Surrogate-model predictions

L12 TmIn$_3$(100) on a monoclinic Ga$_4$GeO$_8$(201) substrate by surrogate r²SCAN+rVV10 (remark: this method failed a lab check: work of separation) => W$_{sep}$ 1.91 J/m^2
Fm-3m Pd(111) on Pm-3m Ni3Si(111) by surrogate r²SCAN+rVV10 => W$_{sep}$ 4.09 J/m^2
3C-Ag(110) on a rhombohedral GeSb$_2$Te$_4$(0001) substrate by surrogate r²SCAN+rVV10 (remark: this method failed a lab check: work of separation) => W$_{sep}$ 0.88 J/m^2
PbFCl-type LaSF(001) on a cubic Ba$_2$MgWO$_6$(100) substrate by surrogate r²SCAN+rVV10 => W$_{sep}$ 0.97 J/m^2
trigonal IrGe$_4$(10$\bar{1}$1) on a tetragonal MoB(001) substrate by surrogate r²SCAN+rVV10 => W$_{sep}$ 2.43 J/m^2
monoclinic TaSb$_2$(10$\bar{1}$) on an orthorhombic NbB(001) substrate by surrogate r²SCAN+rVV10 => W$_{sep}$ 1.9 J/m^2
B2 SmRh(100) on a monoclinic CoGe(110) substrate by surrogate r²SCAN+rVV10 => W$_{sep}$ 3.82 J/m^2
orthorhombic NiSi(111) on a tetragonal Sn(101) substrate by surrogate r²SCAN+rVV10 => W$_{sep}$ 2.22 J/m^2
rhombohedral AlF$_3$(11$\bar{2}$0) on a tetragonal SrS$_2$(112) substrate by surrogate r²SCAN+rVV10 => W$_{sep}$ 0.82 J/m^2
rhombohedral RbNdS$_2$(0001) on a zircon-type YVO$_4$(100) substrate by surrogate r²SCAN+rVV10 => W$_{sep}$ 0.34 J/m^2
orthorhombic VB(010) on a γ-Ni(100) substrate by surrogate r²SCAN+rVV10 => W$_{sep}$ 5.57 J/m^2
tetragonal CuGaS$_2$(101) on a mullite-type Bi$_2$Al$_4$O$_9$(010) substrate by surrogate r²SCAN+rVV10 => W$_{sep}$ 0.36 J/m^2
TaN(11$\bar{2}$0) (P$\bar{6}$m2) on an orthorhombic TiSi(110) substrate by surrogate r²SCAN+rVV10 => W$_{sep}$ 3.25 J/m^2
P21/c Sr2B2O5(001) on P42/m PdS(110) by surrogate r²SCAN+rVV10 => W$_{sep}$ 0.44 J/m^2
hexagonal Mg(10$\bar{1}$0) on a hexagonal ZrB$_2$(10$\bar{1}$1) substrate by surrogate r²SCAN+rVV10 => W$_{sep}$ 2.12 J/m^2
delafossite PtCoO$_2$(01$\bar{1}$2) on a cubic ScAl$_3$(110) substrate by surrogate r²SCAN+rVV10 => W$_{sep}$ 2.93 J/m^2